Estimated by a model fitted to DFT

Q: What does ML-predicted r2SCAN+rVV10 give for orthorhombic PtGe2(110) on cubic Ba3SnO(100)?
A: The work of interfacial separation is 1.66 J m⁻².

Q: What does ML-predicted r2SCAN+rVV10 give for cubic NaF(100) on tetragonal MgH2(101)?
A: The work of interfacial separation is 0.35 J m⁻².

Task: estimate the ML-predicted r2SCAN+rVV10 result for Pm-3m TbZn(110) on Pm-3n Mo3Ge(100).
Answer: work of interfacial separation 3.37 J m⁻²

Q: What does ML-predicted r2SCAN+rVV10 give for cubic BaSe(100) on tetragonal ZnF2(100)?
A: The work of interfacial separation is 0.75 J m⁻².

Q: What does ML-predicted r2SCAN+rVV10 give for tetragonal ZnGeAs2(101) on tetragonal ZnCN2(110)?
A: The work of interfacial separation is 0.49 J m⁻².

Q: What does ML-predicted r2SCAN+rVV10 give for tetragonal Mo2B(101) on TiAl3-type NbGa3(112)?
A: The work of interfacial separation is 3.77 J m⁻².

Task: estimate the ML-predicted r2SCAN+rVV10 result for Fm-3m LuS(100) on R-3m KLuS2(10-11) (remark: this method failed a lab check: work of separation).
Answer: work of interfacial separation 0.51 J m⁻²

Task: estimate the ML-predicted r2SCAN+rVV10 result for tetragonal MnIr(112) on CsCl-type TiRe(100).
Answer: work of interfacial separation 4.9 J m⁻²